| compound | symmetry | method | m_n* parallel to the (001) plane [mₑ] |
|---|---|---|---|
| BaYPuO6 | P-31c | ML-r²SCAN | 20.6 |
| CrLaO4Sr | I4mm, #107 | ML-r2SCAN+U | 0.54 |
| tristrontium diarsenate (Sr3(AsO4)2) | R-3m, #166 | ML-r²SCAN | 0.41 |
| Cl2CsKO8 | R-3m, #166 | ML-r²SCAN | 0.58 |
| Ni2FeO3Cl | P4/nmm | ML-r2SCAN+U | 5.2 |
| AgGaI4 | I-4, #82 | ML-r2SCAN+rVV10 | 0.75 |
| Ge8O13 | R-3, #148 | ML-r2SCAN+U | 2.35 |
| RbNa2TlH4Se4 | I4/m | ML-r2SCAN+rVV10 | 0.42 |
| Ge2O7Tl6 | P-3, #147 | ML-r²SCAN | 0.46 |
| F11LiSn2 | I4/mcm, #140 | ML-r²SCAN | 3.2 |
| LiFeSe2 | P63/mmc | ML-r²SCAN | 1.53 |
| KLi7O8 | P-3m1, #164 | ML-r²SCAN | 1.54 |
| Ni2O8P2Sr | R-3, #148 | ML-r2SCAN+U | 19.7 |
| BrMgNSr | R3m, #160 | ML-r²SCAN | 0.33 |
| Fr2PtI2Cl4 | I4/mmm | ML-r2SCAN+rVV10 | 1.01 |
| F4NaRbZn | I4mm, #107 | ML-r²SCAN | 0.49 |
| CoF6Rh | R-3, #148 | ML-r²SCAN | 8.3 |
| In3O16P3SbY | I4_1/amd, #141 | ML-r²SCAN | 0.43 |
| dimercury difluoride (HgF) | I4/mmm, #139 | ML-r2SCAN+rVV10 | 0.76 |
| As2O11SrTa2 | R-3m, #166 | ML-r²SCAN | 0.49 |
| Au2S4Te | I4/m, #87 | ML-r²SCAN | 0.49 |
| BiCoO8P2 | P-3m1, #164 | ML-r2SCAN+U | 6.2 |
| Ag2BrI5Pa | I4mm, #107 | ML-r2SCAN+rVV10 | 13.5 |